Output of a DFT surrogate for possibly hypothetical materials

At the ML-r2SCAN meta-GGA level, niobium(III) nitride (P6̄m2, No. 187) (remark: without LO-TO splitting) shows a highest zone-center phonon frequency of 539 cm⁻¹.
According to ML-r2SCAN meta-GGA, Rb2HPO3 (Pnma) (remark: without LO-TO splitting) has a highest zone-center phonon frequency of 2148 cm⁻¹.
At the ML-r2SCAN meta-GGA level, SnV4O12 (C2) (remark: without LO-TO splitting) shows a highest zone-center phonon frequency of 1046 cm⁻¹.
At the ML-r2SCAN meta-GGA level, AsC₂Ta₃ (P6₃/mmc, No. 194) (remark: without LO-TO splitting) shows a highest zone-center phonon frequency of 632 cm⁻¹.
At the ML-r2SCAN meta-GGA level, the La-Cu compound La₃Cu₁₁ (Immm, No. 71) (remark: without LO-TO splitting) shows a highest zone-center phonon frequency of 234 cm⁻¹.
According to ML-r2SCAN meta-GGA, magnesium titanium nitride (MgTiN₂) (P4/nmm, No. 129) (remark: without LO-TO splitting) has a highest zone-center phonon frequency of 806 cm⁻¹.
According to ML-r2SCAN meta-GGA, Gd3AgSiS7 (P63) (remark: without LO-TO splitting) has a highest zone-center phonon frequency of 549 cm⁻¹.
According to ML-r2SCAN meta-GGA, Y2Cr9Si4B (P-3m1) (remark: without LO-TO splitting) has a highest zone-center phonon frequency of 554 cm⁻¹.
According to ML-r2SCAN+rVV10, Ba₃Be₃GeNa₂Te₉ (C2, No. 5) (remark: without LO-TO splitting) has a highest zone-center phonon frequency of 474 cm⁻¹.
At the ML-r2SCAN meta-GGA level, the V-Mg compound VMg₃ (Pm3̄m, No. 221) (remark: without LO-TO splitting) shows a highest zone-center phonon frequency of 301 cm⁻¹.
According to ML-r2SCAN+U, dicobalt silicate (Imma, No. 74) (remark: without LO-TO splitting) has a highest zone-center phonon frequency of 912 cm⁻¹.
At the ML-r2SCAN meta-GGA level, sodium cadmium fluoride (Na₂CdF₅) (C2/c, No. 15) (remark: without LO-TO splitting) shows a highest zone-center phonon frequency of 465 cm⁻¹.
At the ML-r2SCAN+rVV10 level, KUO₄·H₂O (P1̄, No. 2) (remark: without LO-TO splitting) shows a highest zone-center phonon frequency of 3740 cm⁻¹.
According to ML-r2SCAN meta-GGA, AsGeMn (P6̄2m, No. 189) (remark: without LO-TO splitting) has a highest zone-center phonon frequency of 255 cm⁻¹.
At the ML-r2SCAN meta-GGA level, IrO₆SiSr (P312, No. 149) (remark: without LO-TO splitting) shows a highest zone-center phonon frequency of 785 cm⁻¹.
According to ML-r2SCAN+rVV10, Ge2B2O4(OH)4·6H2O (P-1) (remark: without LO-TO splitting) has a highest zone-center phonon frequency of 3775 cm⁻¹.